Compound	Space group	Case	Functional	Energy to exchange two nearby atoms [eV]
GeNb	P6/mmm	one niobium and one germanium atom with their lattice sites swapped, charge: 0	ML-DFT-r2SCAN	3.69
Co3CuO5Sr	Pm-3n	one cobalt and one strontium atom with their lattice sites swapped, charge: 0	ML-DFT-r2SCAN	3.61
CuSbSe	P213	one copper and one antimony atom with their lattice sites swapped, charge: 0	ML-DFT-r2SCAN	1.74
CoGeNi	Pnma	one germanium and one cobalt atom with their lattice sites swapped, charge: 0	ML-DFT-r2SCAN	1.63
B6BaEu6H2O26Si3	P6mm	one boron and one europium atom with their lattice sites swapped, charge: 0	ML-DFT-r2SCAN	4.29
TaV6SiAu3C3	R-3m	Au and V on each other's sites, charge: 0	ML-DFT-r2SCAN	2.43
La3In3PdGa2	P-62m	Ga and Pd on each other's sites, charge: 0	ML-DFT-r2SCAN	0.49
Co2MnSi	Fm-3m	one cobalt and one manganese atom with their lattice sites swapped, charge: 0	ML-DFT-r2SCAN	0.81